an ML model of an optimally tuned hybrid predicts that zinc metasilicate [P21/c, #14] has an estimated band gap of 7.1 eV.
ML-HSE06 gives BIBO [P213, #198] an estimated band gap of 6.1 eV.
ML-HSE06 gives In5O5(OH)Cl4 [P21/m, #11] an estimated band gap of 3.2 eV.
ML-HSE06 predicts that MnPdPtO6 [R-3, #148] has an estimated band gap of 1.6 eV.
ML-HSE06 gives GeIr3C2Se6Br4 [P31m, #157] an estimated band gap of 0.2 eV.
ML-HSE06 gives Ni2SnO5 [P-1, #2] an estimated band gap of 1.7 eV.
ML-G0W0 with spin-orbit coupling gives RbMg6MoSe3S5 [P-1, #2] an estimated band gap of 2.4 eV.
ML-GW (G0W0 from r2SCAN) gives La3AsTe3 [R3c, #161] an estimated band gap of 1.6 eV.
ML-HSE06 gives LiGaSnS3 [Cmcm, #63] an estimated band gap of 1.9 eV.
ML-HSE06 predicts that GeTiSe3 [P21/m, #11] has an estimated band gap of 0.2 eV.
ML-DD-r2SCANH with spin-orbit coupling predicts that AcSbSe3 [P6122, #178] has an estimated band gap of 1.6 eV.
ML-HSE06 predicts that C15H15Br2Ru3Cu4 [P-1, #2] has an estimated band gap of 1.2 eV.